Task: estimate the ML-HSE06 result for Mn2Zn3Co6F24 (manganese zinc cobalt fluoride) (No. 15).
Answer: ε∞ 2.31

Task: estimate the ML-r2SCAN on a learned potential's paths result for Au migration by the vacancy mechanism in Ag2Au8Ga (C2/m) (path: the easiest).
Answer: diffusion energy barrier 0.48 eV